Estimates for ideal, clean interfaces

TiAl(101) covered by MgPd(110) was studied in ML-estimated r²SCAN+rVV10, where its work of interfacial separation equals 2.79 J/m^2.